crystal  space group  functional  result
Nb$_5$Te$_2$  I4/mmm  ML-PBEsol + SOC  resistivity at 300 K 59 μΩ cm
Ba$_3$Ca(CN$_2$)N$_2$  P2$_1$2$_1$2  ML-r2SCAN  formation energy -0.84 eV/atom